melt-quenched amorphous silicon tantalum oxynitride (Ta/(Si+Ta) = 0.41, N/(N+O) = 0.25) by ML-r2SCAN (remark: a learned potential made the glass) -> static dielectric constant 10
melt-quenched amorphous aluminum hafnium oxynitride (Hf/(Al+Hf) = 0.18, N/(N+O) = 0.2) by ML-r2SCAN (remark: a learned potential made the glass) -> static dielectric constant 11
melt-quenched amorphous W<sub>0.45</sub>Zn<sub>0.35</sub>In<sub>0.2</sub>O<sub>2</sub> by ML-r2SCAN (remark: a learned potential made the glass) -> static dielectric constant 12
amorphous MgO-SiO$_2$ (molar ratio 89:11) by ML-r2SCAN (remark: a learned potential made the glass) -> static dielectric constant 9
melt-quenched amorphous silicon lanthanum oxynitride (La/(Si+La) = 0.21, N/(N+O) = 0.26) by ML-r2SCAN (remark: a learned potential made the glass) -> static dielectric constant 9
amorphous Al64La20Fe16 oxide by ML-r2SCAN (remark: a learned potential made the glass) -> static dielectric constant 13
melt-quenched amorphous Al<sub>0.52</sub>B<sub>0.41</sub>Si<sub>0.07</sub>O<sub>1.535</sub> by ML-r2SCAN (remark: a learned potential made the glass) -> static dielectric constant 5.9
amorphous Si38Te34Se28 by ML-r2SCAN (remark: a learned potential made the glass) -> static dielectric constant 8
melt-quenched amorphous hafnium silicon oxynitride (Si/(Hf+Si) = 0.17, N/(N+O) = 0.5) by ML-r2SCAN (remark: a learned potential made the glass) -> static dielectric constant 22
melt-quenched amorphous As<sub>0.23</sub>Sb<sub>0.33</sub>Te<sub>0.44</sub> by ML-r2SCAN (remark: a learned potential made the glass) -> static dielectric constant 40
melt-quenched amorphous Zr<sub>0.8</sub>Hf<sub>0.15</sub>Si<sub>0.05</sub>O<sub>2</sub> by ML-r2SCAN (remark: a learned potential made the glass) -> static dielectric constant 22
melt-quenched amorphous titanium boron oxynitride (B/(Ti+B) = 0.29, N/(N+O) = 0.38) by ML-r2SCAN (remark: a learned potential made the glass) -> static dielectric constant 24
melt-quenched amorphous Zr<sub>0.74</sub>Ga<sub>0.19</sub>Nb<sub>0.07</sub>O<sub>1.94</sub> by ML-r2SCAN (remark: a learned potential made the glass) -> static dielectric constant 22
melt-quenched amorphous silicon calcium oxynitride (Ca/(Si+Ca) = 0.13, N/(N+O) = 0.31) by ML-r2SCAN (remark: a learned potential made the glass) -> static dielectric constant 6.5
melt-quenched amorphous titanium silicon oxynitride (Si/(Ti+Si) = 0.45, N/(N+O) = 0.68) by ML-r2SCAN (remark: a learned potential made the glass) -> static dielectric constant 19
melt-quenched amorphous Ga<sub>0.19</sub>In<sub>0.11</sub>Te<sub>0.65</sub>S<sub>0.05</sub> by ML-r2SCAN (remark: a learned potential made the glass) -> static dielectric constant 23